tetragonal MnCr9Al2 [P4/mmm] by ML-r²SCAN => (ρλ)_max (worst transport axis) 69 ×10⁻¹⁶ Ω m²
hexagonal Ta3Pd4 [P6/mmm] by ML-r²SCAN => (ρλ)_max (worst transport axis) 14.0 ×10⁻¹⁶ Ω m²
tetragonal WPd12Ga3 [P4/mmm] by ML-r²SCAN => (ρλ)_max (worst transport axis) 46.5 ×10⁻¹⁶ Ω m²
hexagonal Ca2CuAl3 [P6_3/mmc] by ML-r²SCAN => (ρλ)_max (worst transport axis) 25.2 ×10⁻¹⁶ Ω m²
tetragonal Ca4InO5 [I4] by ML-r²SCAN => (ρλ)_max (worst transport axis) 390 ×10⁻¹⁶ Ω m²
orthorhombic RhORu [Pmmn] by ML-r2SCAN+rVV10 => (ρλ)_max (worst transport axis) 43.5 ×10⁻¹⁶ Ω m²
orthorhombic La6MgSi2Ir2W3 [Amm2] by ML-r²SCAN => (ρλ)_max (worst transport axis) 51 ×10⁻¹⁶ Ω m²
tetragonal Ba2Pd3ZnSb4 [P-4m2] by ML-r2SCAN+rVV10 => (ρλ)_max (worst transport axis) 54 ×10⁻¹⁶ Ω m²
orthorhombic La6PdAg5 [Cmmm] by ML-r²SCAN => (ρλ)_max (worst transport axis) 16.0 ×10⁻¹⁶ Ω m²
tetragonal Sr2Cu3Ga5 [P-4m2] by ML-r²SCAN => (ρλ)_max (worst transport axis) 26.7 ×10⁻¹⁶ Ω m²
monoclinic PdRhTe4 [P2_1/c] by ML-r²SCAN => (ρλ)_max (worst transport axis) 21.0 ×10⁻¹⁶ Ω m²
tetragonal VFe3Co12 [P4/mmm] by ML-r²SCAN => (ρλ)_max (worst transport axis) 14.8 ×10⁻¹⁶ Ω m²
trigonal PdRhIrO6 [P-31c] by ML-r²SCAN => (ρλ)_max (worst transport axis) 57 ×10⁻¹⁶ Ω m²
tetragonal Ba2MgAu4Sn3 [P-4m2] by ML-r²SCAN => (ρλ)_max (worst transport axis) 26.2 ×10⁻¹⁶ Ω m²
tetragonal LaMgRh [I4/mmm] by ML-r²SCAN => (ρλ)_max (worst transport axis) 34.6 ×10⁻¹⁶ Ω m²
hexagonal Ca3C [P6_3/mcm] by ML-r2SCAN+rVV10 => (ρλ)_max (worst transport axis) 37.2 ×10⁻¹⁶ Ω m²
orthorhombic HfPtZn2 [Cmcm] by ML-r²SCAN => (ρλ)_max (worst transport axis) 17.4 ×10⁻¹⁶ Ω m²
tetragonal SrGa2In2 [I4/mmm] by ML-r²SCAN => (ρλ)_max (worst transport axis) 48.1 ×10⁻¹⁶ Ω m²
tetragonal SrIrTe [P4/nmm] by ML-r²SCAN => (ρλ)_max (worst transport axis) 77 ×10⁻¹⁶ Ω m²
NdNiSn [P-62m] by ML-r²SCAN => (ρλ)_max (worst transport axis) 51 ×10⁻¹⁶ Ω m²
tetragonal SrMgCuSn2 [I-4m2] by ML-r²SCAN => (ρλ)_max (worst transport axis) 29.7 ×10⁻¹⁶ Ω m²
tetragonal CsAlPt [P4/nmm] by ML-r²SCAN => (ρλ)_max (worst transport axis) 175 ×10⁻¹⁶ Ω m²
orthorhombic Sc6PdAg5 [Cmmm] by ML-r²SCAN => (ρλ)_max (worst transport axis) 12.7 ×10⁻¹⁶ Ω m²
triclinic Er3NbGa6Cu2Ni12 [P1] by ML-r²SCAN => (ρλ)_max (worst transport axis) 34.0 ×10⁻¹⁶ Ω m²
orthorhombic GaRuAl2 [Pmc2_1] by ML-r²SCAN => (ρλ)_max (worst transport axis) 41.8 ×10⁻¹⁶ Ω m²
Hf4NbIr3 [I4/mmm] by ML-r²SCAN => (ρλ)_max (worst transport axis) 25.0 ×10⁻¹⁶ Ω m²
trigonal SrLaHf2Sb4P2Pt2 [P-3m1] by ML-r²SCAN => (ρλ)_max (worst transport axis) 209 ×10⁻¹⁶ Ω m²
TiFeSi [Pnma] by ML-r²SCAN => (ρλ)_max (worst transport axis) 65 ×10⁻¹⁶ Ω m²
orthorhombic Y2AlIr [Amm2] by ML-r²SCAN => (ρλ)_max (worst transport axis) 28.6 ×10⁻¹⁶ Ω m²
orthorhombic Sm9Ga9Ir4Ru2 [Cmcm] by ML-r²SCAN => (ρλ)_max (worst transport axis) 47.4 ×10⁻¹⁶ Ω m²
rhombohedral Sc2AgAu4Al [R-3m] by ML-r²SCAN => (ρλ)_max (worst transport axis) 13.1 ×10⁻¹⁶ Ω m²
monoclinic CoGe [P2_1/c] by ML-r²SCAN => (ρλ)_max (worst transport axis) 113 ×10⁻¹⁶ Ω m²